- PdTiBr6 (P-1), at 300 K: ML-r2SCAN+U median relaxation time of heat-carrying phonons 6 ps
- boron monophosphide (F$\bar{4}$3m), interstitial H (H$_{\mathrm{i}}$), under the most favorable growth conditions for the defect: ML-r2SCAN with HSE06 band edges (remark: further charges may be stable) E$_{form}$ at the VBM (q = 0) 3.7 eV
- intermetallic Mg$_{4}$Fe$_{3}$Cu (Pmmm): ML-r²SCAN ε″ (interband, 1.5 eV) 26
- strontium europium oxide (Sr$_{3}$Eu$_{4}$O$_{9}$) (R3): ML-r²SCAN hydrostatic bulk modulus 107 GPa
- yttrium cobalt silicide (YCo$_{9}$Si$_{4}$) (I4/mcm): ML-r²SCAN abs((N_↑ − N_↓)/(N_↑ + N_↓)) at E$_{F}$ 43 %
- NaSbO2F2 (P21), Na vacancy, in the growth that favours it most: ML-r2SCAN with HSE06 band edges (remark: further charges may be stable) E$_{form}$ at the VBM (q = 0) 2.4 eV
- scandium oxide (Sc$_{5}$O$_{7}$) (Cm): ML-r2SCAN+U total magnetic moment per atom 0.00 μ_B/atom
- rubidium cerium mercury oxide (RbCeHgO$_{3}$) (Imm2): ML-r²SCAN formation energy with SOC -2.2 eV/atom
- barium lanthanum indium sulfide (BaLaInS$_{4}$) (Pnma): ML-r2SCAN+rVV10 estimated smallest valence-to-conduction band separation at the same k-point 2.3 eV
- ordered Ge$_{0.5}$Si$_{0.5}$ (F$\bar{4}$3m), Mg dopant on a Ge site (MgGe): ML-HSE (remark: further charges may be stable) E$_{CBM}$ - E(0/-) 0.9 eV
- Li2PuCl6 (R-3): ML-HSE06+D3 total magnetic moment per atom 0.46 μ_B/atom
- Be$_{3}$Ga$_{2}$GeMo$_{3}$ (Pnma): ML-r²SCAN total magnetic moment per atom 0.00 μ_B/atom